an ML model of the study of a defect (r2SCAN, against HSE06's band edges) gives a scandium substitutional on indium (Sc_{In}) in InAl₃N₄ in Pbcm, orthorhombic (remark: further charges may be stable) a defect's formation energy in mid-gap, under the growth that favours it of 0.51 eV.

ML-r2SCAN+rVV10 predicts that the (001) face of ThTaCo₇Tc₂ in Pca2₁, orthorhombic has a surface energy of 2.48 J/m².

ML-DFT (r2SCAN) predicts that ZnRe2Si8Pd in P-421m has a predicted band gap of 0.16 eV.

ML-r2SCAN+rVV10 gives Li2ZnCl2F2 in I4/mmm a shear modulus of 29.0 GPa.

ML-DFT (r2SCAN) predicts that NaNd(SeO₄)₂ in P-1, triclinic (remark: 4f levels left out) has a predicted band gap of 4.45 eV.

ML-r2SCAN with HSE06 band edges predicts that a calcium substitutional on scandium (Ca_{Sc}) in Sc₂S₃ in C2/m, monoclinic (defect formation energy minimized over growth conditions) (remark: further charges may be stable) has a formation energy with Fermi level in mid gap of 0.68 eV.

ML-DFT (r2SCAN) predicts that an isolated In impurity in Zn in Im-3m, cubic has a heat of solution from its element of 0.54 eV.

ML-DFT (r2SCAN) predicts that Rb₂LiInF₆ in Fm-3m, cubic has an electronic permittivity of 2.18.